| Crystal | Space group | Case | Method | Result |
|---|---|---|---|---|
| PdC10Br5N2Cl6O5 | P6_3/mmc, #194 | - | ML-r2SCAN+rVV10 | bulk modulus under hydrostatic loading 17 GPa |
| Ni(NO3)2 | P21/c | - | ML-r2SCAN+U | effective electron mass in the c direction 7.4 m₀ |
| C30H34O2 | P-1 | - | ML-r2SCAN+rVV10 shifted to the HSE06 gap | direct optical absorption onset E_onset at 1 μm⁻¹ 3.57 eV |
| Sm2Ta4Nb2Ga4O21 | P-1, #2 | - | ML-r2SCAN | hole mass parallel to the c-axis 7.1 m₀ |
| Hf4As3In | P4/mmm | - | ML-r2SCAN | width of the hyperbolic frequency range 0.000 eV |
| Ca2Yb2SiGe2Au | Fmmm, #69 | - | ML-r2SCAN | average elastic wave velocity v_m 2.60 km s⁻¹ |
| Sc3AlSi3 | P6_3mc, #186 | - | ML-r2SCAN | lowest plasmon energy 16.0 eV |
| SrHf2O5 | Imm2, #44 | - | ML-r2SCAN | ratio of bulk modulus to shear modulus 2.07 |
| PbSnS2 | Pmc2_1, #26 | - | ML-r2SCAN shifted to the HSE06 gap + SOC | c-axis refractive index at 589 nm 4.36 |
| Al5Sb6 | Immm, #71 | - | ML-r2SCAN | bulk resistivity times mean free path along the axis where the product is largest 90 ×10⁻¹⁶ Ω m² |
| Cd6Ni5O15 | P2_1, #4 | - | ML-r2SCAN+U | electron DOS mass m_de 4.2 m₀ |
| BaCa2Si3S9 | P-1, #2 | at T = 300 K | ML-r2SCAN | κ_L along c 0.94 W/mK |
| GaNb5Mn6 | Immm, #71 | - | ML-r2SCAN | interband contribution to ε_2 at 2 eV 33.9 |
| Pd8Al2Ge | C2/m | - | ML-r2SCAN | interband contribution to ε_2 at 1.25 eV 23.3 |
| SmWO3N | P-1 | - | ML-r2SCAN shifted to the HSE06 gap | direct optical absorption onset E_onset at 1 μm⁻¹ 4.13 eV |
| AlCr9GaRh3 | Cm, #8 | - | ML-r2SCAN | R at λ = 550 nm 56.4 % |